Machine-learning estimates, not calculations

When tetragonal AuI(001) with a cubic Ti3AlN(110) overlayer is calculated with ML-r2SCAN+rVV10 (remark: this method failed a lab check: work of separation), the work of separation is 2.05 J/m².

When P4/mmm BaNb4O6(100) on P4/nmm LaCuOSe(100) is calculated with ML-r2SCAN+rVV10 (remark: this method failed a lab check: work of separation), the work of separation is 1.73 J/m².

We ran ML-r2SCAN+rVV10 on Zr(0001) on OsO2(110) (rutile structure) (remark: this method has passed no lab check, and failed one on pairs that react) and found that its work of separation is 5.51 J/m².

We ran ML-r2SCAN+rVV10 on hexagonal Li3P(0001) with a hexagonal PtSn(10-10) overlayer (remark: this method failed a lab check: work of separation) and found that its work of separation is 1.05 J/m².

When cubic LuRh2(110) with a cubic YMg(110) overlayer is calculated with ML-r2SCAN+rVV10, the work of separation is 3.56 J/m².

We ran ML-r2SCAN+rVV10 on monoclinic Ni3Sn4(20-1) with a tetragonal NbRu(111) overlayer and found that its work of separation is 3.59 J/m².

We ran ML-r2SCAN+rVV10 on the Na(110)/BaWO4(101) (scheelite structure) interface (remark: this method failed a lab check: a work of adhesion's change between two substrates) and found that its work of separation is 0.52 J/m².

When Pm-3n Nb3Au(110) on Fm-3m Mg2Si(110) is calculated with ML-r2SCAN+rVV10 (remark: this method failed a lab check: work of separation), the work of separation is 3.02 J/m².

When rhombohedral SrNiF6(11-20) with a tetragonal Sn(101) overlayer is calculated with ML-r2SCAN+rVV10 (remark: this method failed a lab check: work of separation), the work of separation is 1.91 J/m².

We ran ML-r2SCAN+rVV10 on cubic TlBr(110) with an orthorhombic Sc2Se3(001) overlayer and found that its work of separation is 0.72 J/m².

When rhombohedral RbSmSe2(10-14) with a cubic Li(110) overlayer is calculated with ML-r2SCAN+rVV10 (remark: this method failed a lab check: work of separation), the work of separation is 0.84 J/m².

We ran ML-r2SCAN+rVV10 on Fd-3m LuIr2(111) on Fm-3m Al(111) and found that its work of separation is 4.12 J/m².